Machine-learning estimates, not calculations

[ML-estimated HSE06] baddeleyite-type hafnia, defect pair of a substitutional silicon impurity at the hafnium site and a vanadium interstitial (remark: shallow levels aren't counted): trap depth Ec − Et (-/0) = 1.25 eV